Estimated by a model fitted to DFT

formula, functional, remark, work of separation [J/m²]
AcH2 (110) [Fm-3m] on Cr3C2 (001) [Pnma], surrogate r²SCAN+rVV10, -, 1.51
Al (111) [Fm-3m] on AgGaTe2 (110) [I-42d], surrogate r²SCAN+rVV10, this method failed a lab check: work of separation, 0.76
Al (001) on Zr-terminated Zr2SnC (0001), surrogate r²SCAN+rVV10, "this method has passed no lab check, and failed one on pairs that react", 3.76
AcH2 (110) [Fm-3m] on SrCuAs (10-10) [P63/mmc], surrogate r²SCAN+rVV10, this method failed a lab check: work of separation, 1.26
Zr2InN (0001) [P63/mmc] on LaCd (110) [Pm-3m], surrogate r²SCAN+rVV10, -, 2.46
I4/mmm Ca4Sb2O(001) on Pnnm CaBr2(010), surrogate r²SCAN+rVV10, -, 0.23
RaF2 (111) [Fm-3m] on FeGa3 (111) [P42/mnm], surrogate r²SCAN+rVV10, -, 1.02
NbP (001) [I41md] on AuSn (10-11) [P63/mmc], surrogate r²SCAN+rVV10, -, 3.09
P63/mcm Nb5N6(10-10) on P-6m2 MoP(10-10), surrogate r²SCAN+rVV10, -, 3.12
Ni (001) on ScPO4 (100), surrogate r²SCAN+rVV10, this method failed a lab check: a work of adhesion's change between two substrates, 0.92
Al (111) [Fm-3m] on LaSF (001) [P4/nmm], surrogate r²SCAN+rVV10, this method failed a lab check: work of separation, 0.73
NdTe (100) [Fm-3m] on Ba2Nb5O9 (001) [P4/mmm], surrogate r²SCAN+rVV10, -, 1.23
Cu3NbS4 (110) [P-43m] on ZnSiN2 (010) [Pna21], surrogate r²SCAN+rVV10, -, 0.85
BaZrO3 (110) [Pm-3m] on Gd3NbO7 (100) [Cmcm], surrogate r²SCAN+rVV10, -, 1.95
NdCd (111) [Pm-3m] on SrTiO3 (100) [Pm-3m], surrogate r²SCAN+rVV10, this method failed a lab check: work of separation, 2.31
Ir2P (100) [Fm-3m] on Al2O3 (100) [C2/m], surrogate r²SCAN+rVV10, this method failed a lab check: work of separation, 1.63
Pd (111) [Fm-3m] on Ni3Si (111) [Pm-3m], surrogate r²SCAN+rVV10, -, 4.09
R-3m Ti8C5(01-15) on Pm-3m LaPd3(111), surrogate r²SCAN+rVV10, -, 3.27
NiSb2 (010) [Pnnm] on CaCd2As2 (0001) [P-3m1], surrogate r²SCAN+rVV10, this method failed a lab check: work of separation, 0.75
TaSi2 (10-10) [P6422] on C (110) [Fd-3m], surrogate r²SCAN+rVV10, this method failed a lab check: work of separation, 4.37
TaSi2 (10-11) [P6422] on ScNbO4 (010) [P2/c], surrogate r²SCAN+rVV10, this method failed a lab check: work of separation, 1.2
ScAlN2 (100) [Pmc21] [wurtzite (11-20)] on K3As (0001) [P63/mmc], surrogate r²SCAN+rVV10, -, 0.9
TiH2 (101) [I4/mmm] on BiGaO3 (001) [Pcca], surrogate r²SCAN+rVV10, this method failed a lab check: work of separation, 1.06
Ni3Sn4 (001) [C2/m] on FeCo (110) [Pm-3m], surrogate r²SCAN+rVV10, -, 3.07
BaHfN2 (001) [P4/nmm] on MgSiAs2 (101) [I-42d], surrogate r²SCAN+rVV10, -, 1.17
I41md TaAs(001) on Immm Sr2PdO3(001), surrogate r²SCAN+rVV10, this method failed a lab check: work of separation, 2.17
LaSn3 (111) [Pm-3m] on Rh2P (111) [Fm-3m], surrogate r²SCAN+rVV10, -, 2.42
Fm-3m RbBr(110) on Pnma ScAlO3(100), surrogate r²SCAN+rVV10, -, 0.86
Pt3Ge (101) [I4/mcm] on VNi3 (112) [I4/mmm], surrogate r²SCAN+rVV10, -, 4.16
ZrW2 (110) [Fd-3m] on WSi2 (101) [I4/mmm], surrogate r²SCAN+rVV10, -, 4.79
Pt(111) on KBr(001) (rock salt structure), surrogate r²SCAN+rVV10, this method failed a lab check: a work of adhesion's change between two substrates, 0.61
MnAl (001) [P4/mmm] on Ta2B (101) [I4/mcm], surrogate r²SCAN+rVV10, -, 4.56